Machine-learning estimates, not calculations

At the ML-predicted r²SCAN+rVV10 level, Cmce Ga(111) on Fm-3m MgO(100) (remark: this method failed a lab check: work of separation) shows a W$_{sep}$ of 0.6 J/m².

According to ML-predicted r²SCAN+rVV10, the Fm$\bar{3}$m TbTe(100)/P6/mmm YGa$_2$(0001) interface has a W$_{sep}$ of 1.5 J/m².

At the ML-predicted r²SCAN+rVV10 level, P-62m CaP(10-10) on Cmce P(010) shows a W$_{sep}$ of 1 J/m².

According to ML-predicted r²SCAN+rVV10, the R$\bar{3}$c LaCuO$_3$(10$\bar{1}$4)/P6$_4$22 TaSi$_2$(10$\bar{1}$0) interface has a W$_{sep}$ of 3.8 J/m².